Output of a DFT surrogate (not first-principles results):

monoclinic KEuSiS$_{4}$ (P2$_{1}$, no. 4), Si vacancy (VSi), at the chemical potential limit most favorable to the defect by ML-r²SCAN+rVV10 with HSE06 band edges (remark: further charges may be stable) -> defect formation energy at mid-gap 1.6 eV
tetragonal ordered Mg$_{0.5}$Zn$_{0.5}$Te (I-42d, no. 122), Al in an interstitial position (Al$_{\mathrm{i}}$), at the chemical potential limit most favorable to the defect by ML-r²SCAN+rVV10 with HSE06 band edges (remark: further charges may be stable) -> defect formation energy at mid-gap 2.5 eV